ML-DFT-r2SCAN predicts that Nb₂Pd₈Ni (C2/m) has a ħω_p (max) of 3.19 eV.
ML-DFT-r2SCAN predicts that KNb₂PS₂ (R3̄) has a phonon free energy Fph(600 K) of -109 meV per atom.
ML-DFT-r2SCAN predicts that Bi₂(SO₄)(PoO₃)₂ (C2/c) has a magnetic moment per atom of 0.000 μB per atom.
ML-DFT-r2SCAN gives CH₄N₅S (Cc) an electronic band gap at the r2SCAN level without SOC of 3.91 eV.
ML-DFT-r2SCAN predicts that CuPtSe3 (C2/m) has a N(EF) of 0.412 per eV per atom.
ML-r2SCAN+U shifted to the HSE06 gap gives Sb₂In₃Co(PO₄)₆ (P3̄m1) an energy at which direct absorption first reaches 1 per micrometre of 2.95 eV.
ML-DFT-r2SCAN gives RhAuMg₂ (I4/mmm) a N(EF) of 0.273 per eV per atom.
ML-r2SCAN+rVV10 predicts that sillenite Bi₁₂GeO₂₀ (100)/rhombohedral TiNb₃O₆ (101̄1) has a shortest interatomic distance across the interface of 1.89 angstrom.
ML-r2SCAN+rVV10 gives CdFr2As (R3m) an imaginary part of the dielectric constant due to interband transitions at 5 eV of 3.65.
ML-DFT-HSE06 predicts that K₄Hf₅S₁₂ (P3̄m1) has a birefringence Δn of 0.496.
ML-DFT-r2SCAN gives Ca₂BaAuN (P4/mmm) a first (lowest) plasmon energy of 6.8 eV.
ML-GW (G0W0@r2SCAN) predicts that CdZn₃S₄ (P4̄3m) has an estimated electronic band gap Eg with SOC included of 3.26 eV.
ML-DFT-r2SCAN predicts that LaSc₂Pt₂ (Cm) has a R at λ = 650 nm of 56.8 %.
ML-r2SCAN+rVV10 predicts that CuZnScTe3 (C2/m) has a κ_min of 0.468 W/m·K.
ML-DFT-r2SCAN gives Sr2Au4AgSn3 (P-4m2) an imaginary part of the dielectric constant due to interband transitions at 0.5 eV of 56.
ML-DFT-r2SCAN predicts that Mn₂Cr₄Fe₂Sn (F4̄3m) has an average sound velocity of 3.01 km/s.
ML-r2SCAN+rVV10 gives Cs3KZn2Bi2 (P3m1) an electron effective mass along c of 0.30 m_0.
ML-DFT-r2SCAN predicts that Y₂MgAu₄Al (R3̄m) has a solar absorptance of an opaque sample of 30.0 %.
ML-r2SCAN+rVV10 predicts that Ta2AuSe5 (Cmcm) has a R at λ = 450 nm of 34.0 %.
ML-DFT-r2SCAN gives Ca₃(AsO₄)₂ (R3̄m) an electronic band gap at the r2SCAN level without SOC of 4.98 eV.
ML-r2SCANh gives Sc₆Ta₂C₇ (Fm3̄m) an atomic volume of 12.9 A^3/atom.
ML-DFT-r2SCAN gives LaAsS₃ (Pna2₁) a polaronic electron mass of 2.24 m_0.
ML-DFT-r2SCAN predicts that Pt₆Pd₇Sn₁₆ (P4/mmm) has an interconnect figure of merit ρλ of 18.7 ×10⁻¹⁶ Ω m².
ML-DFT-r2SCAN predicts that LiBa₄P₃O₁₂ (Pbam) has an electron polaron coupling constant α of 4.1.
ML-r2SCAN+U predicts that Ti₁₂AgC₈O₈ (R3̄m) has an average sound velocity of 4.19 km/s.
ML-r2SCAN+rVV10 gives Ag₂VO₂(AsO₄) (P1̄) an estimated minimum direct energy gap of 1.74 eV.
ML-r2SCAN+rVV10 gives C₅H₆BiCl₄N (Cc) an estimated direct-gap volume deformation potential aV of 1.06 eV.
ML-DFT-HSE06 gives the (022̄1) face of Li₂(BH₄)(NH₂) (R3̄) (from the bulk band edges) an electron affinity (EA) of 0.93 eV.
ML-PBE0, of the electrons alone, at long wavelengths gives C₂₄H₂₆CuO₄ (P1̄) an index of refraction of 1.658.
ML-DFT-r2SCAN predicts that LaNbSi3 (I41/amd) has a reflectivity at the dip of 46.8 %.
ML-r2SCAN+rVV10 shifted to the HSE06 gap gives In₂AsPS₆ (P1̄) a static index of refraction (electronic only) of 2.59.
ML-DFT-HSE06 gives K₂BaCaCl₆ (Pnma) an estimated minimum direct energy gap of 6.87 eV.